# A fitted model's guesses for known or invented materials (not simulated directly)

[ML-r2SCAN+rVV10 with HSE06 band edges] TaN (10-10) (P-62m)/cubic NaCl (100) Schottky contact (remark: this method failed a lab check): n-type SBH = 1.5 eV
[ML-r2SCAN+rVV10] hexagonal ZnO (11-20) with an A15 Nb3Au (100) overlayer (remark: this method failed a lab check): work of separation W_sep = 2.9 J m-2
[ML-r2SCAN+U] Zn2FeAlTi2(PO4)6 [R3]: predicted bandgap energy = 3.0 eV
[an ML model of the study of a defect (r2SCAN+rVV10, against HSE06's band edges, with one trapped carrier's self-interaction removed)] Ba2Cd3S5 [I-4m2], Sb replacing S (remark: further charges may be stable): mid-gap defect formation energy in the most favourable chemical-potential limit = 1.3 eV
[ML-r2SCAN+rVV10 with HSE06 band edges] CsCl-type NdZn (110)/hexagonal BeO (11-20) Schottky contact (remark: this method failed a lab check; 4f levels left out): n-type SBH = 4.3 eV
[ML-r2SCAN+rVV10 with HSE06 band edges] I4/mmm Sr3Ti2O7(001) on P212121 BaSiO3(001): barrier height for holes going from the film to the substrate = 1.5 eV
[ML-r2SCAN] bcc Ta, dilute Cu solute: solution energy referenced to the solute's elemental chemical potential = 0.7 eV
[ML-r2SCAN+rVV10] amorphous 50Al2O3-32.8SiO2-6.2Ta2O5-10.9HfO2 (mol%) (remark: a learned potential made the glass): elastic modulus = 126 GPa